| formula | symmetry | method | remark | result |
|---|---|---|---|---|
| Pd9Al2Te | P4/mmm | ML-r²SCAN | - | ΔH$_{f}$ -0.49 eV atom⁻¹ |
| amorphous Si94Sr6 oxynitride with 13% N | - | ML-r²SCAN | a learned potential made the glass | formation energy -2.64 eV atom⁻¹ |